The numbers that follow are not calculations or measurements: all are machine-learned estimates of what the specified method would give. Some random noise has been added.

Our surrogate r2SCAN estimate of the segregation energy (final minus initial energy as the dopant leaves the semiconductor interior for the best interface site) for the Au interstitial at the Si(001) face beneath a layer of amorphous Zr0.7La0.3O1.85 (remark: an idealized interface; a learned potential made the glass) is -0.5 eV.
In the case of an extra O atom between lattice sites at the interface that Si(110) forms with TaB2 (remark: an idealized interface), the interface segregation energy (lowest-energy interface site minus semiconductor bulk site) from surrogate r2SCAN is about 0.2 eV.
According to surrogate r2SCAN, the interfacial dopant segregation energy for substitutional Sn on the Si site at the interface of amorphous Ba0.8La0.2O1.1 on Si(001) (remark: an idealized interface; a learned potential made the glass) equals -0.7 eV.
We report the surrogate r2SCAN segregation energy (best interface site versus semiconductor bulk, negative values favour pile-up) for one Au atom in an interstitial position at the boundary between Ge(111) and a film of Mo3Si (remark: an idealized interface) as -3.0 eV.
When the amorphous Y0.6B0.4O1.5/Si(001) interface with a single Fe interstitial (remark: an idealized interface; a learned potential made the glass) is treated with surrogate r2SCAN, the bulk-to-interface transfer energy (dopant energy at the best interface site minus that in the semiconductor) is about 0.3 eV.
With the surrogate r2SCAN functional, the interface segregation energy (lowest-energy interface site minus semiconductor bulk site) for the B_Si substitutional defect at the plane of contact between Ni3Si and SiGe(001) (remark: an idealized interface) works out to -0.1 eV.
Note on the Co interstitial placed at the Os-on-SiGe(001) interface (remark: an idealized interface): dopant segregation energy (positive if the dopant prefers the semiconductor interior to every interface site) with surrogate r2SCAN is -2.3 eV.
Turning to a single Ti interstitial at the buried interface of V3Ge-covered Si(110) (remark: an idealized interface), the surrogate r2SCAN dopant segregation energy amounts to about -2.3 eV.
In the case of Zr at an interstitial site in the interfacial region of Nb3Rh (relaxed from COD 1538197)/Si(001) (remark: an idealized interface), the dopant segregation energy from surrogate r2SCAN is -2.5 eV.
For the Ta2B/Si(001) heterointerface hosting the Nb_i defect (remark: an idealized interface), the interface segregation energy (lowest-energy interface site minus semiconductor bulk site) expected from surrogate r2SCAN is -2.3 eV.
Surrogate r2SCAN | a single Li interstitial at an interface site in the amorphous Ta0.6Si0.4O2.3/Si(001) stack (remark: an idealized interface; a learned potential made the glass) | segregation energy (dopant energy at the best interface site minus that inside the semiconductor) | about -1.8 eV
For a single Hf interstitial in the interfacial region of ZrGe2 (C49)/Si(001) (remark: an idealized interface), the segregation energy (minimum dopant energy over interface sites minus its energy within the semiconductor) expected from surrogate r2SCAN is -2.3 eV.
For reference, the surrogate r2SCAN segregation energy per dopant atom for a single Sb atom replacing Ge at the interface of amorphous Ga2O3 on Ge(001) (remark: an idealized interface; a learned potential made the glass) is -0.38 eV.
The entry for Au at an interstitial site at the Ge(110) face beneath a layer of LaGe (remark: an idealized interface) records the surrogate r2SCAN interfacial dopant segregation energy as -2.91 eV.
For the dopant segregation energy (positive if the dopant prefers the semiconductor interior to every interface site) of an extra vanadium atom between lattice sites at the interface between V3Ge (relaxed from COD 1538974) and Si(001) (remark: an idealized interface), surrogate r2SCAN yields -2.25 eV.
Turning to an interface between Ir and Si(110) containing the Co_i defect (remark: an idealized interface), the surrogate r2SCAN segregation energy (minimum dopant energy over interface sites minus its energy within the semiconductor) amounts to -2.34 eV.
